Approximate values from a learned model for materials that may not exist

formula; theory; remark; Schottky barrier Φn [eV]
P-6m2 WC(10-10) on Fm-3m K2Se(111); ML-r2SCAN+rVV10 with HSE06 band edges; this method failed a lab check; 2.51
tetragonal RuO2(100)/cubic La2Hf2O7(110); ML-r2SCAN+rVV10 with HSE06 band edges; this method failed a lab check; 3.64
orthorhombic Cr3C(010)/cubic CdF2(111); ML-r2SCAN+rVV10 with HSE06 band edges; this method failed a lab check; 0.26
cubic YB6(110)/tetragonal Cs2HgO2(001); ML-r2SCAN+rVV10 with HSE06 band edges; this method failed a lab check; 1.09
tetragonal In(110)/cubic ZnGa2O4(100); ML-r2SCAN+rVV10 with HSE06 band edges; this method failed a lab check; 0.56
orthorhombic Ir3Si4(100)/trigonal MgCl2(0001); ML-r2SCAN+rVV10 with HSE06 band edges; this method failed a lab check; 2.16
Imm2 Cu2GeTe3(101) on P63/mmc WS2(0001); ML-r2SCAN+rVV10 with HSE06 band edges; this method failed a lab check; 0.64
Fm-3m Cu(110) on Pnma Sr3SiO(010); ML-r2SCAN+rVV10 with HSE06 band edges; this method failed a lab check; 0.82
cubic ZrB12(100)/hexagonal MoTe2(0001); ML-r2SCAN+rVV10 with HSE06 band edges; this method failed a lab check; 0.32
hexagonal ZrNi3(0001)/tetragonal Bi2OS2(001); ML-r2SCAN+rVV10 with HSE06 band edges; this method failed a lab check; -0.40
cubic TiC(100)/hexagonal AlN(0001)A; ML-r2SCAN+rVV10 with HSE06 band edges; this method failed a lab check; 2.91
orthorhombic NiSi(001)/hexagonal InGaO3(11-20), fit 2; ML-r2SCAN+rVV10 with HSE06 band edges; this method failed a lab check; -0.09
tetragonal MoO2(001)/hexagonal BeO(0001)B, fit 3; ML-r2SCAN+rVV10 with HSE06 band edges; this method failed a lab check; 5.30
cubic CoS2(100)/cubic ZnS(100); ML-r2SCAN+rVV10 with HSE06 band edges; this method failed a lab check; 2.13
Pm-3m ErMg(100) on Pnma PrScO3(100); ML-r2SCAN+rVV10 with HSE06 band edges; "this method failed a lab check; 4f levels left out"; 1.33
Fm-3m Pt(111) on P63/m Ba4Ta2O9(0001); ML-r2SCAN+rVV10 with HSE06 band edges; this method failed a lab check; 4.85
hexagonal WN(10-10)/hexagonal Al5C3N(0001); ML-r2SCAN+rVV10 with HSE06 band edges; this method failed a lab check; 1.17
tetragonal TiSb2(110)/orthorhombic Ca2Ge(001); ML-r2SCAN+rVV10 with HSE06 band edges; this method failed a lab check; 0.57
Cmcm ScSi(010) on C2/c Ta2O5(100); ML-r2SCAN+rVV10 with HSE06 band edges; this method failed a lab check; 0.34
P-3m1 PtTe2(0001) on Pnma Ca2GeO4(101); ML-r2SCAN+rVV10 with HSE06 band edges; this method failed a lab check; 3.47
hexagonal TaB2(0001)/rhombohedral MgCN2(01-12); ML-r2SCAN+rVV10 with HSE06 band edges; this method failed a lab check; 1.78
trigonal Co2AlSi2(01-11)/trigonal HfS2(0001); ML-r2SCAN+rVV10 with HSE06 band edges; this method failed a lab check; 0.23
rhombohedral As(0001)/tetragonal CaHCl(001); ML-r2SCAN+rVV10 with HSE06 band edges; this method failed a lab check; 2.22
Fd-3m LaRh2(100) on F-43m BAs(110); ML-r2SCAN+rVV10 with HSE06 band edges; this method failed a lab check; 1.41